Estimates, from a fitted model

Columns: ML-estimated Debye characteristic temperature [K]; ML-estimated elastic modulus [GPa]; ML-estimated thermal conductivity [W m⁻¹ K⁻¹]; ML-estimated bulk modulus B [GPa]; ML-estimated H_V [GPa]
RhCdEr$_{4}$ = 196 78 1.35 70 2.93
Si$_{2}$Au = 321 130 16.2 113 6.9
BePt = 356 230 67 229 7.1
Cr1.82Fe0.18GeC = 506 230 9.1 180 4.21
Pd$_{5}$Sn$_{2}$Hg (I4/mmm, #139) = 220 110 27.3 138 3.58
Gd$_{0.92}$Dy$_{0.08}$ = 175 55 6.0 37.6 0.72
B$_{3}$H$_{2}$ (P$\bar{1}$, #2) = 553 46 8.4 25.4 5.3
CuZrHfNbP = 333 220 13.9 153 8.8
CuIn$_{2}$ = 227 74 108 73 2.50
Co$_{2}$AuGe = 270 140 17.6 188 4.16
Sc2Si4Mo3 (P21/c) = 541 280 6.6 174 11.5
Cu$_{3}$ZnN = 296 120 13.0 126 4.44
LuIn$_{8}$Co$_{4}$ = 269 130 14.0 99 4.35
TbNGa = 336 160 16.3 105 6.1
IrCu$_{3}$ = 312 170 49.8 186 3.26
Yb$_{2}$Sr = 123 21 5.6 15.6 0.384